Estimated by a model fitted to DFT

B1 MgO, nearest-neighbour pair of the V_O defect and F at a site normally held by O by ML-predicted HSE06 (remark: shallow levels aren't counted) => transition level above valence band (+1/0) 6.43 eV
β-Ga2O3, complex of Ba at a site normally held by Ga and S occupying one O site at nearest-neighbour separation by estimated HSE06 => fixed-charge binding energy for Ba_Ga(-1) + S_O(+4) → Ba_Ga–S_O(+3) 2.58 eV
zinc-blende InP, B on the In sublattice immediately neighbouring the Ti_In substitutional defect by estimated HSE06 => defect-pair binding energy for B_In(0) + Ti_In(+1) → B_In–Ti_In(+1) -0.04 eV
monoclinic ZrO2, Be substituting for Zr next to a Sn atom occupying a Zr site by estimated HSE06 => binding energy (positive if they attract) (Be_Zr(-2) + Sn_Zr(-2) → Be_Zr–Sn_Zr(-4)) -0.11 eV
polar orthorhombic HfO2, Au_i [0] by ML-estimated HSE06 => migration barrier 1.34 eV
zinc-blende SiGe (space group F-43m), nearest-neighbour pair of the Sb-on-Si substitution and substitutional W on the Ge site, an ordered alloy by estimated HSE06 (remark: shallow levels aren't counted) => energy of the +1/0 transition below the conduction band bottom 0.14 eV
hexagonal La2O3, W atom occupying a La site beside N at an O site by surrogate HSE06 => complex binding energy for total charge -3 0.43 eV
silicon, substitutional Al impurity neighboring a vanadium interstitial defect by ML-hybrid DFT (HSE06) => complex binding energy (n-type limit, EF = Ec, isolated defects minus complex) 0.55 eV
bixbyite In2O3, Re_In–V_In pair with charge +1 by ML-predicted r2SCAN => hopping barrier for long-range diffusion 3.23 eV
cubic GaAs, Ni_Ga-V_Ga pair by ML-estimated HSE06 (remark: shallow levels aren't counted) => ε(-1/-2) above the valence band maximum 0.49 eV
Al2O3, 0 state of the interstitial Cu atom, corundum by surrogate r2SCAN => activation energy for migration 1.51 eV
hafnon, HfSiO4, Mn in interstitial configuration [+1] by ML-estimated r2SCAN => kinetic barrier to long-range diffusion 0.51 eV
tetragonal SrTiO3 (space group I4/mcm), C substituting for Sr paired with Sn in place of one Ti atom by ML-estimated HSE06 => complex binding energy for total charge +2 0.16 eV
wurtzite AlN, Fe_Al-V_Al complex by ML-estimated HSE06 (remark: shallow levels aren't counted) => ε(0/-1) above the valence band maximum 1.92 eV
SiO2 (space group P3221), interstitial P diffusion, α-quartz, charge +5 by estimated HSE06 => migration barrier 1.89 eV
SiC, Ti interstitial, q = +3, 4H by estimated r2SCAN => migration barrier 2.6 eV